Properties predicted by machine learning for known or invented materials (not calculations)

amorphous Fe-Se-Zr (17 at.% Se and 10 at.% Zr, balance Fe)
functional: ML-r2SCAN
remark: a learned potential made the glass; the modulus is about 15% above a fully relaxed glass's
elastic modulus (E): 103 GPa